Surrogate-model predictions

4H-SiC, 1NN complex of I occupying one Si site with a vacancy on the Si sublattice
functional: estimated HSE06
defect-pair binding energy for I_Si(+2) + v_Si(0) → I_Si–v_Si(+2): 2.04 eV

monoclinic HfO2 (space group P21/c), Li on Hf's site next to interstitial Ni
functional: estimated HSE06
charge-conserving binding energy for Li_Hf(-3) + Ni_i(0) → Li_Hf–Ni_i(-3): 1.22 eV